Surrogate-model predictions

| Crystal | Theory | Remark | Result |
|---|---|---|---|
| Ru(0001) on MoSi2(101) (molybdenum disilicide structure) | ML-r2SCAN+rVV10 | this method has passed no lab check, and failed one on pairs that react | separation work 4.6 J/m2 |
| interface between Bi(0001) and NbN(110) | ML-r2SCAN+rVV10 | this method has passed no lab check, and failed one on pairs that react | separation work 1.3 J/m2 |
| C2/m TaSb2(001) on R-3c TeO3(10-11) | ML-r2SCAN+rVV10 | this method failed a lab check: work of separation | ideal work of separation (W_sep) 5.57 J/m2 |
| Pd3Te2(021) [Cmcm] grown on HoTl(110) [Pm-3m] | ML-r2SCAN+rVV10 | - | ideal work of separation (W_sep) 2.42 J/m2 |
| YCu5(10-10) [P6/mmm] grown on PrHg(100) [Pm-3m] | ML-r2SCAN+rVV10 | - | ideal work of separation (W_sep) 2.44 J/m2 |
| P6/mmm YSi2(10-10) on Fm-3m Pd(111) | ML-r2SCAN+rVV10 | - | ideal work of separation (W_sep) 3.92 J/m2 |
| Mo3Te4(10-11) [R-3] grown on ZnO2H2(001) [P212121] | ML-r2SCAN+rVV10 | this method failed a lab check: work of separation | ideal work of separation (W_sep) 0.79 J/m2 |
| Bi2Ru2O7(100) [Fd-3m] grown on Y2Ti2O7(100) [Fd-3m] | ML-r2SCAN+rVV10 | this method failed a lab check: work of separation | ideal work of separation (W_sep) 1.52 J/m2 |
| NdZn(100) [Pm-3m] grown on SrHfO3(010) [Pnma] | ML-r2SCAN+rVV10 | this method failed a lab check: work of separation | ideal work of separation (W_sep) 1.73 J/m2 |
| Nb2Se3(10-1) [P21/m] grown on Co2MnGa(110) [Fm-3m] | ML-r2SCAN+rVV10 | - | ideal work of separation (W_sep) 1.41 J/m2 |
| P-3m1 Ta2C(01-11) on P-3m1 SnS2(0001) | ML-r2SCAN+rVV10 | this method failed a lab check: work of separation | ideal work of separation (W_sep) 2.48 J/m2 |
| TiTe2(0001) [P-3m1] grown on ZnS(110) [F-43m] | ML-r2SCAN+rVV10 | this method failed a lab check: work of separation | ideal work of separation (W_sep) 0.22 J/m2 |
| FeCo(110) [Pm-3m] grown on OsSi(110) [P213] | ML-r2SCAN+rVV10 | this method failed a lab check: work of separation | ideal work of separation (W_sep) 4.26 J/m2 |
| ScSi(001) [Cmcm] grown on FePt(101) [P4/mmm] | ML-r2SCAN+rVV10 | - | ideal work of separation (W_sep) 3.05 J/m2 |
| P21212 Pd7Se4(010) on Fm-3m Pt(100) | ML-r2SCAN+rVV10 | - | ideal work of separation (W_sep) 2.76 J/m2 |
| P4/mbm YB4(100) on Ibam Ba2ZnBi2(110) | ML-r2SCAN+rVV10 | this method failed a lab check: work of separation | ideal work of separation (W_sep) 1.61 J/m2 |